In place of calculations or measurements, all entries below give a machine-learned model's estimate of what the named method would yield. Some random noise has been added.

If estimated HSE06 is used for a single Pt interstitial as a nearest neighbour of substitutional Sn on the Si site in silicon, the resulting pair binding energy (energy of the isolated neutral defects minus that of the neutral pair) is about 0.15 eV.
Q: What is the estimated HSE06 incremental binding energy (separate cluster and interstitial minus the combined complex, all neutral) for the Cu_i defect held at a vacancy decorated with three Be on adjacent substitutional sites in Ge (Fd-3m)? A: 2.2 eV.
Density functional theory with estimated HSE06 puts the pair dissociation energy (energy needed to split the neutral pair into isolated neutral defects) for SiGe, ordered as zinc blende (the real alloy is random) with Ag substituting for Si sitting right next to substitutional Li on the Ge site at 1.4 eV.
The estimated r2SCAN result for the film-substrate work of separation (including relaxation, with the impurity remaining on the surface where it is more stable) of K(110) bonded to B-ended CuAl2-type Ta2B(001) with H at an areal density of 10.5 nm^-2 in between (remark: not checked against measurements) is 0.67 J/m².
According to estimated r2SCAN, the best-site segregation energy (interface minus semiconductor interior) for Ga substituting for Ge where Ag (fcc) meets Ge(111) (remark: an idealized interface) equals -0.1 eV.
In the estimated r2SCAN description of the Al(111)/tetragonal zirconia-type HfO2(101) interface with 4.5 C atoms per square nanometre (remark: not checked against measurements), the relaxed interfacial work of separation is 1.6 J/m2.
If you need the pair binding energy (neutral charge states, negative if unbound) for a pair of adjacent defects in InGaZnO4 (P2/m) comprising O at an interstitial site and a vacancy on the Zn sublattice, estimated HSE06 gives 1.6 eV.
System: a single Zr interstitial paired with Y on the Ga sublattice at nearest-neighbour distance in GaP (F-43m) (remark: all defects neutral); functional: estimated HSE06; binding energy: 1.0 eV.
Estimated r2SCAN+rVV10 predicts the film-substrate work of separation (including relaxation, with the impurity remaining on the surface where it is more stable) for Fe(110) in contact with Pd-ended delafossite-type PdCoO2(0001) across an interface containing 13.1 atoms/nm² of Cl (remark: this method has passed no lab check, and failed one on pairs that react) to be 2.55 J/m².
Using estimated HSE06, we find that the pairwise binding energy for Cl on the Se sublattice adjacent to an extra B atom between lattice sites in ZnSe (F-43m) (remark: all defects neutral) is 1.46 eV.
For a layer of Ru(0001) on a substrate of rock salt-type LiF(001) with 4.6 atoms/nm² of Zr sandwiched between them (remark: not checked against measurements), we find the estimated r2SCAN relaxed interfacial work of separation to be 0.6 J/m2.
Method: estimated HSE06; property: defect-pair binding energy; structure: a single Hf atom replacing Si and Ni occupying one Si site on neighbouring sites in Si (Fd-3m) (remark: all defects neutral); value: about 1.48 eV.
According to estimated HSE06, the binding energy (neutral pair relative to its separate neutral parts, positive if bound) for a pair of adjacent defects in silicon comprising Pt substituting for Si and Zr on a host lattice site equals about 1.4 eV.
The estimated r2SCAN value of the segregation energy per atom (most stable interface position minus a position inside the semiconductor) for one Zr atom in an interstitial position at the Si(001) face beneath a layer of ScAs (rock salt) (remark: an idealized interface) is -1.65 eV.
The estimated HSE06 number for the defect-defect binding energy of SiGe with an extra Co atom between lattice sites sitting right next to the Zr_i defect (remark: all defects neutral) is about 1.4 eV.
